Estimates, from a fitted model

For each compound: ML-estimated polycrystalline bulk modulus [gigapascals]; ML-estimated formation enthalpy [eV/atom]; ML-estimated melting point [K]
Mg2BaKF7: 60, -3.83, 1243
ScInPd2: 123, -0.87, 1744
Cd0.9Ga0.1: 50, 0.00, 528
La3Fe: 31.7, -0.03, 891
PbInIO$_{2}$: 45.3, -1.32, 1174
Y(AlH4)3: 26.9, -0.14, 663
Pd$_{4}$Mn$_{3}$NdO$_{12}$: 192, -1.57, 1530
SnFeNaO$_{4}$: 129, -1.87, 1537
YBa$_{3}$BP$_{2}$O$_{11}$: 88, -3.32, 1864
In$_{0.8}$Al$_{0.2}$As: 62, -0.36, 1240
R-3m Pt$_{3}$Zn$_{2}$O$_{8}$: 154, -0.95, 1486
SnN$_{4}$O$_{7}$: 16.0, -0.37, 431
NiCsF$_{4}$: 30.5, -2.36, 840
Al$_{2}$Pr$_{4}$O$_{9}$: 123, -3.66, 2248
H$_{2}$MnIn$_{2}$O$_{6}$: 149, -1.65, 1354
MgZr$_{2}$C: 100, -0.58, 1895
P6$_{3}$/mmc Fe$_{2.9}$Ge$_{0.9}$Sn$_{0.1}$Te$_{2}$: 43.1, -0.16, 1119
RuB2O5: 177, -2.09, 1476
AuLi$_{3}$F$_{6}$: 45.3, -2.32, 744
SiCIn5: 61, 0.10, 748
RuO$_{5}$Se: 41.5, -0.82, 827
La3FeS2O4: 104, -2.99, 1914
TaI$_{5}$: 11.2, -0.47, 659
P21/m Rb4Ge9: 22.4, -0.22, 871
La3AsO7: 115, -3.22, 2012
Bi$_{2}$ScSe$_{3}$: 46.7, -0.84, 1198
SrBe$_{2}$P$_{2}$: 76, -0.85, 1886
Te4CoBi2: 31.5, -0.19, 888
IrNi$_{3}$: 230, 0.01, 1759
Bi$_{2}$Be$_{2}$Ca: 52, -0.25, 1231
VAlS$_{4}$: 24.1, -0.97, 1131
C3Dy2Ni7: 171, -0.37, 1591